These calculated values have been blurred a little, so none is exact

polar orthorhombic HfO2, Sr replacing a Hf atom next to Sr on the Hf site; approximate HSE06; ε(-2/-4) referenced to the valence band edge 1.63 eV